Machine-learning estimates for real and hypothetical materials (not simulated directly):

Calculations on amorphous Ba89Si11 oxide with ML-r2SCAN+rVV10 (remark: a learned potential made the glass) yield an E of 39.2 GPa.